Approximate values from a learned model for real and hypothetical materials (not simulated directly)

Formula & Space group & System & Functional & Remark & Result \\
\hline
S₂CoPtO₆ & P2₁/c & - & ML-r²SCAN+U & - & hole mass 4.0 m_e \\
Co₃Ta₂MgSb₃ & Cc & point defect Bᵢ & an ML model of the study of a defect (r²SCAN+rVV10, against HSE06's band edges) & further charges may be stable & defect's formation energy in mid-gap, under the growth that favours it 3.15 eV \\
trigonal silica(011̄1) with a cubic sodium bromide (100) overlayer & - & - & ML-r²SCAN+rVV10 with HSE06 band edges & - & valence offset (film less substrate) 2.18 eV \\
amorphous Ge₂₁S₅₈Sb₁₀Se₁₁ & - & - & an ML model of a learned potential & - & density 3.06 g/cm³ \\
amorphous Hf₀.₇₈Al₀.₁₅Zr₀.₀₄Si₀.₀₃OxNy (N/(N+O) = 0.33) & - & - & ML-r²SCAN+rVV10 & a learned potential made the glass & density 8.81 g/cm³ \\
amorphous Hf₀.₇₇Y₀.₁₇Si₀.₀₆OxNy (N/(N+O) = 0.24) & - & - & ML-r²SCAN+rVV10 & a learned potential made the glass & density 8.64 g/cm³ \\
junction between In₀.₁₂₅Al₀.₆₈₇₅Ga₀.₁₈₇₅N and InAlN (In fraction 0.375), coherently strained to (0001)-oriented GaN & - & - & ML-HSE06 with spin–orbit coupling & this method failed a lab check & electron barrier from the first layer into the second -0.80 eV \\
nickel disilicide (110)–ML molybdenum ditelluride interface & - & - & ML-r²SCAN+rVV10 with HSE06 band edges & this method failed a lab check & electron barrier 0.81 eV \\
monolayer Bi2Se3 on RhTe2 & - & - & ML-r²SCAN+rVV10 & - & unrelaxed work of separation 0.30 J/m² \\
PaCa₂KSi₂O₉ & P3̄m1 & - & ML-r²SCAN & - & mean electron mass 31 m_e \\
Ti3Ga5Fe9Mo & C2/m & - & ML-r²SCAN & - & phonon-limited resistivity at 300 K 72 μΩ cm \\
CaAg₂SiTe₃Se & Cm & point defect Te_Se, in the growth environment that most promotes this defect & ML-r²SCAN+rVV10 with HSE06 band edges & further charges may be stable & formation energy with Fermi level in mid gap -0.10 eV \\
Ga₂AsP(001) covered by TiIr₃ & - & - & ML-r²SCAN & - & interface energy 0.66 J/m² \\
monolayer PtSe2 on Ru(10-10) & - & - & ML-r²SCAN+rVV10 with HSE06 band edges & this method failed a lab check & electron barrier 1.32 eV \\
Sr8LaSc4Al3O20 & Cmc21 & - & ML-HSE & - & estimated band gap 5.37 eV \\
Mn₄SnO₉ & C2 & - & ML-r²SCAN & - & hole mass 4.0 m_e \\
YMnCsF₆ & P312 & - & ML-r²SCAN+U & - & mean electron mass 0.59 m_e \\
Li2Y4S3N2O & P-1 & - & ML-r²SCAN+rVV10 & - & energy of formation -2.29 eV/atom \\
Fm-3m KCl(100) on Fd-3m Ca2Nb2O7(110) & - & - & ML-r²SCAN+rVV10 & this method failed a lab check & work of separation 0.37 J/m² \\
amorphous Ge₁₉Sb₁₀Si₄₇Te₂₄ & - & - & ML-r²SCAN+rVV10 & a learned potential made the glass & density 4.38 g/cm³ \\
Sr₂LiNTe & P4/mmm & - & ML-r²SCAN & - & static permittivity 20.7 \\
Y2B2C3 & Cmmm & - & ML-r²SCAN & - & plasma frequency 3.44 eV \\
Ba3Sr9Sb8 & Cc & - & ML-r²SCAN and r²SCAN+rVV10 & - & electronic permittivity 8.7 \\
MnNi & Pmma & (110) facet & ML-r²SCAN & - & surface energy 2.04 J/m2 \\
amorphous Al₂O₃-TiO₂-La₂O₃ (40.2 mol% Al₂O₃ and 17.3 mol% La₂O₃, balance TiO₂) & - & - & ML-r²SCAN with HSE06's shift & a learned potential made the glass; this method failed a lab check & estimated Tauc gap 4.56 eV \\
Au₂RhPd₁₃Ti₄Yb₂ & P1 & - & ML-r²SCAN & - & bulk modulus 161 GPa \\
Y4Ni3Al16 & P4/mmm & (201) surface & ML-r²SCAN & - & surface energy 1.44 J/m2 \\
MoHg₂Zr₃CaO₁₂ & Cmm2 & - & ML-r²SCAN & - & mean electron mass 0.87 m_e \\
RhIr₄CaSr₇ & P3m1 & - & ML-r²SCAN & - & bulk modulus 32.4 GPa \\
Fr2NaVO4 & P21/m & - & ML-r²SCAN+U & - & mean electron mass 2.40 m_e \\
SnZnBaSe₄ & I222 & - & ML-r²SCANh & without LO-TO splitting & top optical phonon 264 cm-1 \\
R3c LiNbO3(11-20) on P-6m2 InSe(0001) & - & - & ML-r²SCAN+rVV10 with HSE06 band edges & - & valence offset (film less substrate) -2.91 eV \\